Calculated results with some random noise added

| Compound | Space group | Case | Method | Result |
|---|---|---|---|---|
| 4H-silicon carbide | - | C-Ga pair (C$_{i}$–Ga$_{Si}$) | approximate HSE06 | E$_b$ (positive means attraction) for p-type limit, E$_F$ = E$_v$ 1.22 eV |
| α-alumina | R$\bar{3}$c | vacancy-La pair (VO–LaAl) | approximate HSE06 | trap level E$_t$ − E$_v$ (−1/−2) 8.22 eV |
| ferroelectric orthorhombic hafnium oxide | - | F-C pair (FO–CO) | approximate HSE06 | E$_b$ (positive means attraction) for neutral pair from neutral constituents 3.34 eV |
| β-Ga2O3 | C2/m | Zn on Ga's site | approximate HSE06 | trap level E$_t$ − E$_v$ (0/−1) 0.78 eV |